C18H28N2Au2 (#2)
functional: ML-r2SCAN+rVV10 shifted to the HSE06 gap
estimated absorption edge offset above E_g: 0.10 eV

Rb2TcBr2F4 (#139)
functional: ML-r2SCAN+rVV10 shifted to the HSE06 gap
estimated absorption edge offset above E_g: 0.27 eV

RbSr2CeAuF10 (P-42m)
functional: ML-r2SCAN shifted to the HSE06 gap
estimated absorption edge offset above E_g: 0.06 eV

CaCdAsH (#166)
functional: ML-r2SCAN shifted to the HSE06 gap
estimated absorption edge offset above E_g: 0.22 eV

C14H10BrTa3O3 (#1)
functional: ML-r2SCAN+rVV10 shifted to the HSE06 gap
estimated absorption edge offset above E_g: 0.07 eV

RbYbEuBiCl9 (#4)
functional: ML-r2SCAN+rVV10 shifted to the HSE06 gap
estimated absorption edge offset above E_g: 0.03 eV

Fr2BaTa2O7 (P-1)
functional: ML-r2SCAN shifted to the HSE06 gap
estimated absorption edge offset above E_g: 0.77 eV

K2PuS3 (P-62c)
functional: ML-r2SCAN+rVV10 shifted to the HSE06 gap
estimated absorption edge offset above E_g: 0.15 eV